1. AlAs1−xSbx (x = 0.5)/GaAs1−xSbx (x = 0.5) heterojunction, coherently strained to (110)-oriented Ge: ML-HSE06+SOC (remark: this method failed a lab check) conduction band offset of GaAs0.5Sb0.5 with respect to AlAs0.5Sb0.5 0.2 eV
2. AlAs1−xSbx (x = 0.8125)/In0.1875Al0.8125As0.1875Sb0.8125 heterojunction, coherently strained to (001)-oriented InSb: ML-HSE06+SOC (remark: this method failed a lab check) conduction band offset of In0.1875Al0.8125As0.1875Sb0.8125 with respect to AlAs0.1875Sb0.8125 0.1 eV
3. ZnS1−xSex (x = 0.75)/InxGa1−xAs (x = 0.1875) heterojunction, coherently strained to (110)-oriented GaAs0.625P0.375: ML-HSE06+SOC (remark: this method failed a lab check) conduction band offset of In0.1875Ga0.8125As with respect to ZnS0.25Se0.75 -0.2 eV
4. InxGa1−xP (x = 0.3125)/InP heterojunction, coherently strained to (001)-oriented GaAs: ML-HSE06+SOC (remark: this method failed a lab check) conduction band offset of InP with respect to In0.3125Ga0.6875P -0.4 eV
5. InP/InxGa1−xP (x = 0.6875) heterojunction, coherently strained to (001)-oriented In0.25Ga0.75As: ML-HSE06+SOC (remark: this method failed a lab check) conduction band offset of In0.6875Ga0.3125P with respect to InP 0.1 eV
6. AlxGa1−xSb (x = 0.125)/InxAl1−xAs (x = 0.625) heterojunction, coherently strained to (001)-oriented AlP: ML-HSE06+SOC (remark: this method failed a lab check) conduction band offset of In0.625Al0.375As with respect to Al0.125Ga0.875Sb -0.1 eV
7. AlxGa1−xAs (x = 0.125)/GaAs heterojunction, coherently strained to (001)-oriented InP: ML-HSE06+SOC (remark: this method failed a lab check) conduction band offset of GaAs with respect to Al0.125Ga0.875As -0.1 eV
8. GaSb/HgxCd1−xSe (x = 0.1875) heterojunction, coherently strained to (110)-oriented In0.6875Al0.3125As: ML-HSE06+SOC (remark: this method failed a lab check) conduction band offset of Hg0.1875Cd0.8125Se with respect to GaSb -0.9 eV
9. Si0.03125Ge0.96875/Zn0.8125Cd0.1875S0.5625Se0.4375 on Si0.25Ge0.75(001): ML-HSE06+SOC (remark: this method failed a lab check) conduction band offset of Zn0.8125Cd0.1875S0.5625Se0.4375 with respect to Si0.03125Ge0.96875 -0.1 eV
10. AlxGa1−xAs (x = 0.6875)/Al0.4375Ga0.5625As0.5Sb0.5 heterojunction, coherently strained to (001)-oriented GaAs0.25Sb0.75: ML-HSE06+SOC (remark: this method failed a lab check) conduction band offset of Al0.4375Ga0.5625As0.5Sb0.5 with respect to Al0.6875Ga0.3125As 0.2 eV
11. CdSe/AlSb on GaSb(001): ML-HSE06+SOC (remark: this method failed a lab check) conduction band offset of AlSb with respect to CdSe 1.3 eV
12. MgS1−xSex (x = 0.5)/GaAs1−xSbx (x = 0.5) heterojunction, coherently strained to (001)-oriented InP: ML-HSE06+SOC (remark: this method failed a lab check) conduction band offset of GaAs0.5Sb0.5 with respect to MgS0.5Se0.5 -0.5 eV
13. AlxGa1−xSb (x = 0.875)/AlSb heterojunction, coherently strained to (110)-oriented Al0.375Ga0.625Sb: ML-HSE06+SOC (remark: this method failed a lab check) conduction band offset of AlSb with respect to Al0.875Ga0.125Sb 0.0 eV
14. GaAs1−xSbx (x = 0.9375)/GaAs heterojunction, coherently strained to (001)-oriented GaAs0.75Sb0.25: ML-HSE06+SOC (remark: this method failed a lab check) conduction band offset of GaAs with respect to GaAs0.0625Sb0.9375 -0.4 eV
15. In0.125Al0.3125Ga0.5625N/AlxGa1−xN (x = 0.5) heterojunction, coherently strained to (0001)-oriented GaN: ML-HSE06+SOC (remark: this method failed a lab check) conduction band offset of Al0.5Ga0.5N with respect to In0.125Al0.3125Ga0.5625N 0.6 eV
16. InxGa1−xAs (x = 0.125)/AlAs1−xSbx (x = 0.625) heterojunction, coherently strained to (001)-oriented AlAs0.55Sb0.45: ML-HSE06+SOC (remark: this method failed a lab check) conduction band offset of AlAs0.375Sb0.625 with respect to In0.125Ga0.875As 0.8 eV
17. In0.6875Al0.3125As0.875P0.125/In0.0625Ga0.9375As0.3125Sb0.6875 heterojunction, coherently strained to (001)-oriented InSb: ML-HSE06+SOC (remark: this method failed a lab check) conduction band offset of In0.0625Ga0.9375As0.3125Sb0.6875 with respect to In0.6875Al0.3125As0.875P0.125 0.0 eV
18. Si0.25Ge0.75/In0.5Al0.4375Ga0.0625P on Si(110): ML-HSE06+SOC (remark: this method failed a lab check) conduction band offset of In0.5Al0.4375Ga0.0625P with respect to Si0.25Ge0.75 0.0 eV
19. Ge1−xSnx (x = 0.125)/Si1−xGex (x = 0.375) heterojunction, coherently strained to (001)-oriented Si0.59Ge0.41: ML-HSE06+SOC (remark: this method failed a lab check) conduction band offset of Si0.625Ge0.375 with respect to Ge0.875Sn0.125 -0.2 eV
20. GaAs1−xSbx (x = 0.6875)/Zn0.3125Mg0.6875Se0.3125Te0.6875 heterojunction, coherently strained to (001)-oriented GaSb: ML-HSE06+SOC (remark: this method failed a lab check) conduction band offset of Zn0.3125Mg0.6875Se0.3125Te0.6875 with respect to GaAs0.3125Sb0.6875 0.8 eV
21. In0.9375Ga0.0625As0.9375Sb0.0625/In0.4375Al0.5625As0.625P0.375 heterojunction, coherently strained to (001)-oriented InP: ML-HSE06+SOC (remark: this method failed a lab check) conduction band offset of In0.4375Al0.5625As0.625P0.375 with respect to In0.9375Ga0.0625As0.9375Sb0.0625 0.9 eV
22. Ge/AlAs1−xSbx (x = 0.0625) heterojunction, coherently strained to (110)-oriented Si0.5Ge0.5: ML-HSE06+SOC (remark: this method failed a lab check) conduction band offset of AlAs0.9375Sb0.0625 with respect to Ge -0.2 eV
23. Si1−xGex (x = 0.65625)/Si1−xSnx (x = 0.125) heterojunction, coherently strained to (001)-oriented Si0.5Ge0.5: ML-HSE06+SOC (remark: this method failed a lab check) conduction band offset of Si0.875Sn0.125 with respect to Si0.34375Ge0.65625 -0.3 eV
24. In0.5625Ga0.4375As0.125P0.875/In0.3125Al0.3125Ga0.375As0.125P0.875 on GaAs(001): ML-HSE06+SOC (remark: this method failed a lab check) conduction band offset of In0.3125Al0.3125Ga0.375As0.125P0.875 with respect to In0.5625Ga0.4375As0.125P0.875 0.2 eV
25. In0.0625Al0.6875Ga0.25As/In0.25Ga0.75As0.4375P0.5625 heterojunction, coherently strained to (001)-oriented GaAs: ML-HSE06+SOC (remark: this method failed a lab check) conduction band offset of In0.25Ga0.75As0.4375P0.5625 with respect to In0.0625Al0.6875Ga0.25As -0.2 eV
26. AlN/In0.0625Al0.25Ga0.6875N heterojunction, coherently strained to (0001)-oriented ZnO: ML-HSE06+SOC (remark: this method failed a lab check) conduction band offset of In0.0625Al0.25Ga0.6875N with respect to AlN -1.2 eV
27. In0.125Al0.0625Ga0.8125As/Al0.4375Ga0.5625As0.4375Sb0.5625 heterojunction, coherently strained to (001)-oriented InP: ML-HSE06+SOC (remark: this method failed a lab check) conduction band offset of Al0.4375Ga0.5625As0.4375Sb0.5625 with respect to In0.125Al0.0625Ga0.8125As 0.8 eV
28. In0.75Al0.1875Ga0.0625As/InP heterojunction, coherently strained to (110)-oriented InAs0.4375P0.5625: ML-HSE06+SOC (remark: this method failed a lab check) conduction band offset of InP with respect to In0.75Al0.1875Ga0.0625As 0.1 eV
29. In0.75Ga0.25As0.625P0.375/InxAl1−xAs (x = 0.625) heterojunction, coherently strained to (001)-oriented InP: ML-HSE06+SOC (remark: this method failed a lab check) conduction band offset of In0.625Al0.375As with respect to In0.75Ga0.25As0.625P0.375 0.3 eV
30. HgxMg1−xSe (x = 0.5)/MgS0.3125Se0.1875Te0.5 heterojunction, coherently strained to (110)-oriented InP: ML-HSE06+SOC (remark: this method failed a lab check) conduction band offset of MgS0.3125Se0.1875Te0.5 with respect to Hg0.5Mg0.5Se 1.4 eV
31. Ge1−xSnx (x = 0.125)/GaAs heterojunction, coherently strained to (110)-oriented GaAs: ML-HSE06+SOC (remark: this method failed a lab check) conduction band offset of GaAs with respect to Ge0.875Sn0.125 0.2 eV
32. GaAs1−xSbx (x = 0.25)/Hg0.5625Zn0.4375S0.9375Te0.0625 heterojunction, coherently strained to (001)-oriented InP: ML-HSE06+SOC (remark: this method failed a lab check) conduction band offset of Hg0.5625Zn0.4375S0.9375Te0.0625 with respect to GaAs0.75Sb0.25 -0.5 eV